# Approximate values from a learned model for materials that may not exist

tetragonal HgKLiSiS4 [I-4]
functional: ML-DFT-HSE06
estimated VBM–CBM gap: 3.05 eV

orthorhombic ordered Sr0.5Ca0.5PdP2 [Amm2]
functional: ML-DFT-r2SCAN
modulus of rigidity: 33.5 GPa